Surrogate-model predictions

[ML-estimated HSE06] beta-Si3N4 (space group P63/m), P_Si–Ge_Si center: association energy (> 0 is attractive) for neutral defects = 0.17 eV
[estimated HSE06] 2H-MoS2 (space group P63/mmc), Te_S–Ca_Mo center: association energy (> 0 is attractive) for (Ca_Mo-Te_S)⁰ formed from Ca_Mo⁰ + Te_S⁰ = 0.65 eV
[surrogate HSE06] h-BN, Si_B–Hf_B center: association energy (> 0 is attractive) for (Hf_B-Si_B)¹⁺ formed from Hf_B¹⁺ + Si_B⁰ = 0.6 eV
[ML-estimated HSE06] diamond cubic Si, C_i–Ag_Si center: association energy (> 0 is attractive) for neutral defects = 1.44 eV